Machine-learning estimates, not calculations

Compound & Symmetry & System & Method & Remark & Result \\
\hline
Hf0.5Zr0.5O2 in hafnia's polar orthorhombic form, with Hf and Zr in alternate (001) planes & - & In-on-Zr substitution directly beside the In-on-Zr substitution & surrogate HSE06 & - & charge-neutral pair binding energy 0.92 eV \\
alpha-quartz SiO2 & - & Ga on Si's site next to interstitial Be & ML-estimated HSE06 & - & charge-neutral pair binding energy 4.52 eV \\
wurtzite AlN & P6_3mc & vanadium interstitial defect complexed with a Be interstitial defect & ML-estimated HSE06 & shallow levels aren't counted & (+/0) level's depth below the conduction band minimum 1.25 eV \\
3C-SiC & F-43m & B on Si's site next to Be on Si's site & ML-predicted HSE06 & - & binding energy (positive if they attract) (B_Si(0) + Be_Si(0) → B_Si–Be_Si(0)) 0.63 eV \\
diamond (C) & - & N on C's site next to interstitial K & surrogate HSE06 & shallow levels aren't counted & +1/0 thermodynamic level (from VBM) 2.76 eV \\
Si2N2O & Cmc21 & Mo interstitial in the +3 charge state, orthorhombic & estimated r2SCAN & - & kinetic barrier to long-range diffusion 0.93 eV \\
diamond cubic Si & Fd-3m & interstitial Fe next to interstitial Fe & ML-predicted HSE06 & - & binding energy (positive if they attract) (Fe_i(+1) + Fe_i(+1) → Fe_i–Fe_i(+2)) 0 eV \\
α-Al2O3 & - & interstitial Li atom and interstitial Mn on neighbouring sites & surrogate HSE06 & shallow levels aren't counted & position of the +3/+2 level above the VBM 2.99 eV \\
wurtzite GaN & - & Mn_i interstitial beside a missing N atom & estimated HSE06 & - & charge-conserving binding energy for v_N(0) + Mn_i(0) → v_N–Mn_i(0) 2.13 eV \\
ZrO2 & P42/nmc & diffusing C interstitials in charge state +4, tetragonal & ML-r2SCAN & - & activation energy for migration 1.47 eV \\
Ga2O3 & C2/m & platinum migration by the interstitial mechanism, β-phase, charge +4 & surrogate r2SCAN & - & diffusion barrier 1.38 eV \\
monoclinic HfO2 & - & one Sc atom in place of a host Hf atom in the first coordination shell of Si at a site normally held by Hf & surrogate HSE06 & - & binding energy of the neutral pair 0.68 eV \\
zincite (ZnO) & - & Mg_Zn-Si_O complex & ML-HSE06 & shallow levels aren't counted & E(+4/+2) − E_VBM 0.57 eV \\
argutite (GeO2) & - & Ta_Ge-W_Ge complex & ML-estimated HSE06 & - & binding energy (positive if they attract) (between neutral defects) 0.42 eV \\
CdTe & F-43m & Sb_i [+1], zinc-blende & surrogate HSE06 & - & diffusion barrier 0.59 eV \\
rutile SnO2 & - & single Ge atom replacing Sn adjacent to Ga substituting for Sn & ML-HSE06 & - & binding energy (positive if they attract) (Ga_Sn(0) + Ge_Sn(0) → Ga_Sn–Ge_Sn(0)) 0.24 eV \\